However they are worded, all statements below give machine-learned estimates of the named method's results, not calculations or measurements. Some random noise has been added.

The neutral-interstitial binding energy obtained with ML-predicted HSE06 for a vacant site bordered by two Al in substitutional positions in Ge (Fd-3m) with an interstitial Ti atom attached is about 2.8 eV.
In this work, the interfacial segregation energy for the Sn (white tin)/Si(001) interface with interstitial Li (remark: an idealized interface) at the ML-predicted r2SCAN level is about -0.5 eV.
[ML-predicted HSE06] The pairwise binding energy for the nearest-neighbour pair of the Sc_Si substitutional defect and the Si monovacancy in Si3N4 (remark: all defects neutral) is about 3.1 eV.
Question: For an extra Au atom between lattice sites and the Pt interstitial in adjacent positions in the SnO (P4/nmm) lattice (remark: all defects neutral), what is the defect-defect binding energy in ML-predicted HSE06? Answer: 0.63 eV.
The ML-predicted HSE06 number for the defect-defect binding energy of a pair of adjacent defects in SiGe (F-43m) comprising a single In atom replacing Si and Pt substituting for Si (remark: all defects neutral) is about 0.3 eV.
With exchange and correlation described by ML-predicted HSE06, the binding energy (drop in energy from two distant neutral defects to one neutral pair) for In on the Si sublattice and an interstitial Zr atom in adjacent positions in the SiGe (F-43m) lattice is 1.56 eV.
For a pair of adjacent defects in InGaAs2 (P-4m2) comprising one Sc atom in an interstitial position and one Ni atom in place of a host In atom (remark: all defects neutral), the pair binding energy expected from ML-predicted HSE06 is about 1.4 eV.
What does ML-predicted r2SCAN give for the segregation energy (minimum dopant energy over interface sites minus its energy within the semiconductor) of an interface between Zr3Cu4Si2 and Si(110) containing Sn at a site normally held by Si (remark: an idealized interface)? about -0.6 eV.
